Machine-learning estimates, not calculations

Formula	Space group	System	Theory	Result
zinc-blende SiGe	F-43m	C-on-Si substitution immediately neighbouring Pd at a site normally held by Ge, an ordered alloy	ML-HSE06	binding energy (positive if they attract) (C_Si(0) + Pd_Ge(0) → C_Si–Pd_Ge(0)) 0.46 eV
rhombohedral LaAlO3	-	Ge on Al's site next to Si on La's site	surrogate HSE06	binding energy (positive if they attract) (Ge_Al(+1) + Si_La(+2) → Ge_Al–Si_La(+3)) -0.13 eV
α-Al2O3	-	C on the Al sublattice immediately neighbouring a single Al atom replacing O	ML-predicted HSE06	binding energy with pair and constituents neutral 5.35 eV
quartz-type GeO2	-	nearest-neighbour configuration of one Sn atom in place of a host Ge atom and the Sn-on-Ge substitution	ML-HSE06	binding energy for Sn_Ge(0) + Sn_Ge(0) → Sn_Ge–Sn_Ge(0) -0.1 eV
silicon	-	nearest-neighbor pair of substitutional Pt on the Si sublattice and a Ge_Si substitution	ML-predicted HSE06	binding energy (positive if they attract) (Ge_Si(0) + Pt_Si(+2) → Ge_Si–Pt_Si(+2)) 0.01 eV
polar orthorhombic HfO2	-	Sr on Hf's site next to interstitial F	ML-estimated HSE06	binding energy (positive if they attract) (Fermi level at the conduction band's bottom) 0.42 eV
beta-Ga2O3	C2/m	complex of niobium in place of one gallium atom and substitutional titanium on the gallium sublattice	ML-predicted HSE06	stabilization energy of the pair in Nb_Ga(+1) + Ti_Ga(+1) → Nb_Ga–Ti_Ga(+2) -0.29 eV
cubic BAs	F-43m	P on As's site next to Sc on B's site	ML-HSE06	binding energy when E_F lies at the valence band's top 0.39 eV
Hf0.5Zr0.5O2 in hafnia's polar orthorhombic form, with Hf and Zr in alternate (001) planes	-	Ga on Hf's site next to La on Hf's site	ML-HSE06	binding energy (positive if they attract) (Fermi level at the host's own trapped hole's level) 1.01 eV
germanium	-	first-neighbour pair formed by the Zn_Ge substitutional defect and substitutional C on the Ge site	estimated HSE06	binding energy for all-neutral constituents 0.4 eV
2H-MoS2	P63/mmc	Zn at a Mo site paired with Zr substituting for Mo	ML-estimated HSE06	binding energy (positive if they attract) (between neutral defects) 0.77 eV
zinc-blende InP	F-43m	one Se atom in place of a host P atom and Li substituting for In on neighbouring sites	ML-HSE06	complex binding energy for total charge -1 1.01 eV
C	Fd-3m	B substituting for C next to interstitial Li	ML-HSE06	binding energy (positive if they attract) (between neutral defects) 6.13 eV
monoclinic ZrO2	-	sulfur substituting for oxygen next to interstitial iron	ML-predicted HSE06	complex binding energy, S_O(+6) + Fe_i(+2) → S_O–Fe_i(+8) -1.51 eV
rutile titanium(IV) oxide	P42/mnm	vanadium interstitial neighboring a K-for-Ti substitution	ML-predicted HSE06	pairing energy for (K(Ti)-vanadium(i))′′ formed from K(Ti)′′′ + vanadium(i)^• (positive if bound) 0.43 eV
zircon-type HfSiO4	-	Hf_i interstitial beside S in place of one O atom	ML-predicted HSE06	binding energy of the neutral pair 1.05 eV
wurtzite GaN	-	Be atom at an interstitial site paired with a F_i interstitial	ML-predicted HSE06	binding energy (Fermi level at mid-gap) 1.62 eV
rutile SnO2	-	Mn_i defect adjacent to the Cl_O substitutional defect	estimated HSE06	charge-neutral pair binding energy 0.07 eV
InGaZnO4	P2/m	single Li atom replacing Zn immediately neighbouring Na at a site normally held by Zn, an ordered alloy	ML-HSE06	Fermi-level-dependent binding energy at the conduction band's bottom -0.37 eV
4H-SiC	P63mc	Al on C's site next to interstitial H	estimated HSE06	stabilization energy of the pair in Al_C(-1) + H_i(+1) → Al_C–H_i(0) 1.68 eV
bixbyite In2O3	-	F at an O site beside substitutional C on the In sublattice	ML-HSE06	binding energy (positive if they attract) (C_In(+1) + F_O(+1) → C_In–F_O(+2)) 0.7 eV
wurtzite ZnO	-	substitutional Ta on the Zn site in the first coordination shell of Cl at a site normally held by O	ML-HSE06	binding energy (positive if they attract) (Cl_O(+1) + Ta_Zn(+1) → Cl_O–Ta_Zn(+2)) -0.73 eV
α-quartz SiO2	-	single F atom replacing O with Cu at an interstitial site as its nearest neighbour	ML-estimated HSE06	pair binding energy at total charge -2 0.07 eV
tetragonal SrTiO3	I4/mcm	B_Sr-Y_Sr complex	ML-estimated HSE06	complex binding energy with E_F at the host's own trapped hole's level -0.06 eV
sphalerite ZnSe	-	Si replacing a Zn atom beside La replacing a Zn atom	ML-predicted HSE06	stabilization energy of the pair in La_Zn(+1) + Si_Zn(0) → La_Zn–Si_Zn(+1) 0.41 eV
wurtzite AlN	-	Sc on Al's site next to Y on Al's site	surrogate HSE06	fixed-charge binding energy for Sc_Al(0) + Y_Al(0) + e⁻ → Sc_Al–Y_Al(-1) 0.06 eV
wurtzite BeO	P63mc	single F atom replacing O adjacent to substitutional C on the O site	ML-estimated HSE06	defect-pair binding energy for C_O(+2) + F_O(+1) → C_O–F_O(+3) -0.86 eV
bixbyite Sc2O3	-	Ge on Sc's site next to interstitial C	ML-predicted HSE06	complex binding energy for total charge +3 0.84 eV
zinc-blende GaAs	-	Mn on the Ga site paired with an extra, interstitial Ni atom	ML-estimated HSE06	binding energy when E_F lies at the conduction band's bottom 0.34 eV
bulk hexagonal BN	-	Be on B's site next to interstitial O	ML-estimated HSE06	binding energy of the complex formed via Be_B(0) + O_i(+1) → Be_B–O_i(+1) 2.07 eV
bulk 2H-WS2	-	vacancy of S next to interstitial K	ML-HSE06	pair binding energy (v_S(-1) + K_i(+1) → v_S–K_i(0)) 0.9 eV